These calculated values have been blurred a little, so none is exact

approximate HSE06 gives the 1NN complex of a vacancy left by a missing C atom with a single O atom replacing C in 4H-SiC an energy of the 0/-1 transition above the valence band top of 3.07 eV.
approximate r2SCAN predicts that vacancy-mediated Sn_Ti (V_Ti partner) in TiN in Fm-3m (rock-salt) has a hopping barrier for long-range diffusion (in all three dimensions) of 3.6 eV.